Machine-learning estimates for materials that may not exist (not calculations):

ML-r2SCAN predicts that TaIn4 (C2/m) has a colour CIELAB (L*) of 84. ML-r2SCAN gives Y12Co5Ga (Pc) a colour CIELAB (L*) of 79. ML-r2SCAN gives ZrRaSe3 (I4/m) a colour CIELAB (L*) of 62. ML-r2SCAN predicts that In3Cu3Mg10 (P-62m) has a colour CIELAB (L*) of 93. ML-r2SCAN gives ZnZr2Sc3 (P4/mmm) a colour CIELAB (L*) of 77. ML-r2SCAN predicts that Al2V4TiC3 (R-3m) has a colour CIELAB (L*) of 74. ML-r2SCAN gives Ga3AgCo2 (Cm) a colour CIELAB (L*) of 76. ML-r2SCAN predicts that Sn10Ag12Ga2Lu (Immm) has a colour CIELAB (L*) of 88. ML-r2SCAN predicts that Ga7RuCa2 (Cmm2) has a colour CIELAB (L*) of 80. ML-r2SCAN predicts that Au4Mg2Ge (C2/m) has a colour CIELAB (L*) of 88. ML-r2SCAN predicts that K2Al2Ge3Pd2 (P4/mmm) has a colour CIELAB (L*) of 73. ML-r2SCAN gives Ni9Zn2Fe (R-3m) a colour CIELAB (L*) of 85. ML-r2SCAN predicts that Co5BaP2 (Immm) has a colour CIELAB (L*) of 78. ML-r2SCAN gives PtIrGe2 (P2_1/m) a colour CIELAB (L*) of 75. ML-r2SCAN predicts that InAgLaCa (F-43m) has a colour CIELAB (L*) of 80. ML-r2SCAN predicts that Rh2Be34Mg5Th2 (I4/mmm) has a colour CIELAB (L*) of 81.